Estimated by a model fitted to DFT

At the ML-HSE06 level, a beryllium–indium defect pair (Be_Ti–In_Ti) in anatase (TiO2) shows a binding energy (positive if they attract) (Be_Ti(-2) + In_Ti(-1) → Be_Ti–In_Ti(-3)) of -0.03 eV. At the ML-estimated HSE06 level, C on Ge's site next to interstitial C in diamond-cubic Ge (Fd-3m) shows a binding energy (positive if they attract) (C_Ge(0) + C_i(0) → C_Ge–C_i(0)) of 1.49 eV. At the ML-predicted HSE06 level, a phosphorus–vacancy defect pair (P_Ga–V_Sb) in Ga1 Sb1 shows a binding energy (positive if they attract) (Fermi level at mid-gap) of 1.06 eV. According to ML-HSE06, a barium–silicon defect pair (Ba_Hf–Si_O) in monoclinic HfO2 (P21/c) has a binding energy (positive if they attract) (Ba_Hf(0) + Si_O(+6) → Ba_Hf–Si_O(+6)) of 2.53 eV.